Machine-learning estimates (not simulated directly).

Compound	Symmetry	Case	Method	Remark	Result
trigonal Sr3PaZr2O9	No. 149	-	ML-HSE06	-	predicted band-gap energy 0.86 eV
amorphous Ta2O5-Li2O-SiO2 (molar ratio 35.8:30.8:33.3)	-	-	ML-r2SCAN+rVV10	a learned potential made the glass	Young's modulus 82 GPa
tetragonal NaSn2Br5	No. 140	-	ML-r2SCAN+rVV10	without LO-TO splitting	top zone-centre optical mode 185 1/cm
monolayer arsenene on PdBi2	-	-	ML-r2SCAN+rVV10 with HSE06 band edges	this method failed a lab check	electron injection barrier 0.50 eV
BiGaO3/CaTiO3 heterojunction, pseudomorphic on PrScO3(001)	-	-	an ML model of a dielectric-dependent hybrid + spin-orbit coupling	this method failed a lab check	conduction band lineup (CaTiO3 measured from BiGaO3) -0.11 eV
rhombohedral V4Ru5Zn	No. 166	-	ML-PBEsol	-	bulk elastic modulus 264 GPa
hexagonal SrPt3Pd2	No. 191	-	ML-r2SCAN	-	plasma energy 4.76 eV
tetragonal HfScIn4Co2Ru2	No. 139	(213) slab	ML-r2SCAN+D4	-	WF 4.15 eV
orthorhombic Zr2Sb3Te6As3Se6	No. 33	(320) slab, from the bulk band edges	ML-HSE06	-	ionization energy 5.23 eV
NaSnF3	Pnma	-	ML-HSE06	-	predicted band-gap energy 4.61 eV
monoclinic AgScSeS	No. 8	(10-1) slab	ML-r2SCAN	-	surface energy per unit area 0.42 J/m2
NaSbO3/AgSbO3 on KTa0.75Sb0.25O3(001)	-	-	an ML model of a dielectric-dependent hybrid + spin-orbit coupling	this method failed a lab check	conduction band lineup (AgSbO3 measured from NaSbO3) -0.78 eV